| crystal | symmetry | theory | K0 [GPa] |
|---|---|---|---|
| CoFe3Ni2Ta | Cccm | ML-r2SCAN meta-GGA | 194 |
| Ho5AgTe4 | I4/m | ML-r²SCAN+rVV10 | 67 |